These calculated values have been blurred a little, so none is exact

approximate HSE06 run on monoclinic ZrO2 (P21/c), interstitial O atom next to Hf occupying one Zr site finished: fixed-charge binding energy for Hf_Zr(0) + O_i(0) → Hf_Zr–O_i(0) = -0.03 eV
approximate HSE06 run on m-HfO2, carbon replacing an oxygen atom paired with substitutional silicon on the hafnium sublattice (remark: C_O–Si_Hf(+6) has rearranged away from the named sites; C_O–Si_Hf(+6) may not be converged) finished: transition level for +6/+4 relative to the VBM = 1.77 eV
approximate HSE06 run on corundum (Al2O3), vacancy of Al next to interstitial H (remark: v_Al can rearrange into a lower defect) finished: binding energy (positive if they attract) (Fermi level at mid-gap) = 2.44 eV
approximate HSE06 run on 4H-SiC (P63mc), F_i interstitial beside S at a C site finished: binding energy for all-neutral constituents = 3.65 eV
approximate HSE06 run on alpha-GaN, C_N-Mn_Ga pair finished: binding energy (positive if they attract) (C_N(-1) + Mn_Ga(0) → C_N–Mn_Ga(-1)) = 0.89 eV
approximate HSE06 run on rutile GeO2 (P42/mnm), complex of aluminum substituting for germanium and an As_Ge substitution finished: pair binding energy (Al_Ge(-1) + As_Ge(+1) → Al_Ge–As_Ge(0)) = 0.19 eV
approximate HSE06 run on diamond cubic Si (Fd-3m), single Ge atom replacing Si with one Co atom in an interstitial position as its nearest neighbour finished: binding energy in the neutral charge state = 0.56 eV
approximate HSE06 run on Hf0.5Zr0.5O2 in hafnia's polar orthorhombic form, with Hf and Zr in alternate (001) planes, one Sr atom in place of a host Hf atom with one Ta atom in place of a host Hf atom as its nearest neighbour (remark: the host may rearrange around Sr_Hf–Ta_Hf(+2); the host may rearrange around Sr_Hf(+2)) finished: binding energy for E_F pinned at the host's own trapped hole's level = -0.38 eV